However they are worded, all statements below give machine-learned estimates of the named method's results, not calculations or measurements. Some random noise has been added.

Surrogate r2SCAN+rVV10 predicts the relaxed separation energy per unit area for the interface between Au(001) and baddeleyite-type HfO2(111) containing 13.3 Ti atoms per square nanometre (remark: this method failed a lab check: a work of adhesion's change between two substrates) to be 2.38 J/m2.
The surrogate HSE06 full dissociation energy (cost of separating the cluster into a vacancy and individual dopants, all neutral) for the Mg2BeV complex in Si is 5.3 eV.
For the defect-pair binding energy of N at an interstitial site and the Ca_Al substitutional defect side by side in zinc-blende AlAs (remark: all defects neutral), surrogate HSE06 yields about 0.5 eV.
We consider an extra Hf atom on the monolayer and an adsorbed Cr atom side by side in monolayer MoSe2, for which the surrogate HSE06 binding energy (drop in energy from two distant neutral defects to one neutral pair) is 2.2 eV.
In surrogate HSE06, the neutral-state binding energy associated with the nearest-neighbour configuration of Sb substituting for Mo and H occupying one Mo site in monolayer MoTe2 is about 1.6 eV.
Method: surrogate r2SCAN; property: segregation energy per atom (most stable interface position minus a position inside the semiconductor); structure: a single Zn atom replacing Si at the boundary between SiGe(001) and a film of Nb5Si3 (relaxed from COD 1528784) (remark: an idealized interface); value: -1.2 eV.
Surrogate HSE06 neutral-state binding energy for an empty S lattice site adjacent to La occupying one Mo site in monolayer MoS2: 2.54 eV.
The surrogate r2SCAN prediction for the interfacial segregation energy of Co at an interstitial site at the interface of Si(111) with an overlayer of PdGe (remark: an idealized interface) is -1.93 eV.
The predicted total binding energy (fully separated minus clustered, neutral charge states throughout) for a cluster of four Mg substituted next to a vacancy in germanium, using surrogate HSE06, is 3.9 eV.
The short answer is that the surrogate r2SCAN work of separation after relaxation for the Ag(001)/MgF2(110) (rutile structure) stack with H at an areal density of 12.1 nm^-2 between the layers (remark: not checked against measurements) is 0.0 J/m².
[surrogate HSE06] The sequential binding energy (energy with which the preformed neutral cluster holds one further neutral interstitial) for the W_i defect held at a vacant site bordered by two Be in substitutional positions in germanium is 2.56 eV.
The surrogate HSE06 data give the defect-pair binding energy (all species neutral, positive for attraction) for a complex of B at a site normally held by Ge and Zr at an interstitial site at nearest-neighbour separation in Ge as 1.16 eV.
With surrogate HSE06, the defect-pair binding energy for a complex of Ge occupying one Si site and vanadium at an interstitial site at nearest-neighbour separation in hafnon, HfSiO4 (remark: all defects neutral) is about 0.7 eV.
With surrogate HSE06, the pair binding strength (energy by which the neutral pair lies below its separate neutral constituents) for an extra Mn atom between lattice sites paired with Cu at an interstitial site at nearest-neighbour distance in bulk 2H-WSe2 is about 0.1 eV.
The surrogate HSE06 functional places the pairing energy (isolated neutral defects minus neutral pair, positive if bound) for monolayer MoS2 with the Se_S substitutional defect sitting right next to one Si atom in place of a host S atom at 0.1 eV.
For reference, the surrogate r2SCAN relaxed separation work (lower of the values for leaving the impurity on the film or on the substrate) for MoSi2(001) (molybdenum disilicide structure) coated with Al(111), with 9.8 atoms/nm² of S at the boundary (remark: not checked against measurements) is about 0.6 J/m2.
Surrogate r2SCAN puts the work of separation (relaxed separated slabs minus the joined interface, per unit area, with the impurity on its preferred side) for Cu(111)/rutile-type IrO2(101) with Al at 8.2 atoms per nm² between film and substrate (remark: not checked against measurements) at about 1.49 J/m2.
Method: surrogate r2SCAN; property: energy of segregation (dopant at the optimal interface site minus dopant in the semiconductor); structure: substitutional Ge at the interface of Er on Si(001) (remark: an idealized interface); value: 0.20 eV.
